Estimated by a model fitted to DFT

{"formula": "4H-SiC", "sg": "P6₃mc", "case": "complex of vanadium replacing Si and interstitial Li", "xc": "ML-HSE06", "pairing energy for neutral defects (positive means attraction) [eV]": 2.3}
{"formula": "ferroelectric orthorhombic HfO2", "case": "nearest-neighbour pair of the Mg-on-Hf substitution and the Ca_Hf substitutional defect", "xc": "ML-HSE06", "remark": "shallow levels aren't counted", "location of ε(0/-2) above the valence band edge [eV]": 1.33}
{"formula": "alpha-Al2O3", "sg": "R-3c", "case": "Te_O substitutional defect directly beside Zr at a site normally held by Al", "xc": "surrogate HSE06", "remark": "shallow levels aren't counted", "+2/+1 level relative to the VBM [eV]": 1.71}
{"formula": "wurtzite GaN", "case": "Re in place of one Ga atom paired with Si in place of one Ga atom", "xc": "ML-HSE06", "pair binding energy at total charge +2 [eV]": -0.37}